Estimated by a model fitted to DFT

When antisite C on the Si sublattice paired with In replacing C in 3C-carborundum is calculated with estimated HSE06, the binding energy (positive if they attract) (C_Si(0) + In_C(-1) → C_Si–In_C(-1)) is 1.82 eV.
We ran ML-estimated HSE06 on Al replacing Hf paired with In replacing Hf in ferroelectric orthorhombic hafnium dioxide and found that its binding energy (positive if they attract) (Al_Hf(-1) + In_Hf(-1) → Al_Hf–In_Hf(-2)) is 0.01 eV.
We ran ML-estimated HSE06 on N on O's site next to interstitial Li in bixbyite In2O3 (space group Ia-3) and found that its binding energy (positive if they attract) (N_O(+1) + Li_i(+1) → N_O–Li_i(+2)) is -0.14 eV.
When Cu replacing Ga paired with In replacing Ga in wurtzite gallium(III) nitride is calculated with surrogate HSE06, the binding energy (positive if they attract) (Cu_Ga(-2) + In_Ga(0) → Cu_Ga–In_Ga(-2)) is -0.01 eV.